Predictions of a model fitted to DFT for real and hypothetical materials

Ni(001) on a SnO2-terminated BaSnO3(001) substrate by ML-r²SCAN+rVV10 (remark: this method failed a lab check) → work of separation 2.23 J/m²
Mo(110) on a CoSi(001) substrate by ML-r²SCAN+rVV10 (remark: this method failed a lab check) → work of separation 4.52 J/m²
CuPd(110) on a CaO(001) substrate by ML-r²SCAN+rVV10 (remark: this method failed a lab check) → work of separation 1.11 J/m²
Ta(110) on a MoC(10−11) substrate by ML-r²SCAN+rVV10 (remark: this method failed a lab check) → work of separation 4.72 J/m²
CoAl(110) on a WO3(001) substrate by ML-r²SCAN+rVV10 (remark: this method failed a lab check) → work of separation 1.05 J/m²
Na(110) on a Ti-terminated Ti5Si3(0001) substrate by ML-r²SCAN+rVV10 (remark: this method failed a lab check) → work of separation 1.09 J/m²
Ni(001) on a LaAlO3(11−20) substrate by ML-r²SCAN+rVV10 (remark: this method failed a lab check) → work of separation 1.70 J/m²
Co(0001) on a WB(110) substrate by ML-r²SCAN+rVV10 (remark: this method failed a lab check) → work of separation 4.15 J/m²
Sb(0001) on a NbO(110) substrate by ML-r²SCAN+rVV10 (remark: this method failed a lab check) → work of separation 1.79 J/m²
NiAl(110) on a Sc2Si2O7(110) substrate by ML-r²SCAN+rVV10 (remark: this method failed a lab check) → work of separation 0.74 J/m²
AgMg(110) on MgGa2O4(001) (spinel structure) by ML-r²SCAN+rVV10 (remark: this method failed a lab check) → work of separation 0.95 J/m²
AgMg(110) on a ReO3(110) substrate by ML-r²SCAN+rVV10 (remark: this method failed a lab check) → work of separation 1.84 J/m²
Zn(0001) on a Ti2N(110) substrate by ML-r²SCAN+rVV10 (remark: this method failed a lab check) → work of separation 2.91 J/m²
Rh(001) on a LaPO4(001) substrate by ML-r²SCAN+rVV10 (remark: this method failed a lab check) → work of separation 1.05 J/m²
Au(111) on a ThO2(111) substrate by ML-r²SCAN+rVV10 (remark: this method failed a lab check) → work of separation 0.76 J/m²
Cd(0001) on a TiSi-terminated Ti5Si3(10−11) substrate by ML-r²SCAN+rVV10 (remark: this method failed a lab check) → work of separation 1.89 J/m²
Pd(001) on a SrHfO3(001) substrate by ML-r²SCAN+rVV10 (remark: this method failed a lab check) → work of separation 1.49 J/m²
Y(0001) on a WO3(−101) substrate by ML-r²SCAN+rVV10 (remark: this method failed a lab check) → work of separation 4.00 J/m²
Co(0001) on an α-cristobalite-structured SiO2(111) substrate by ML-r²SCAN+rVV10 (remark: this method failed a lab check) → work of separation 0.83 J/m²
Pb(111) on GeO2(101) (rutile structure) by ML-r²SCAN+rVV10 (remark: this method failed a lab check) → work of separation 0.81 J/m²
Ag(111) on a LiCl(001) substrate by ML-r²SCAN+rVV10 (remark: this method failed a lab check) → work of separation 0.36 J/m²
Ru(0001) on LiGaO2(100) (β-NaFeO2 structure) by ML-r²SCAN+rVV10 (remark: this method failed a lab check) → work of separation 2.20 J/m²
Ta(110) on Pt2Si(100) (ThH2 structure) by ML-r²SCAN+rVV10 (remark: this method failed a lab check) → work of separation 4.44 J/m²
Cd(0001) on a LaB6(111) substrate by ML-r²SCAN+rVV10 (remark: this method failed a lab check) → work of separation 0.88 J/m²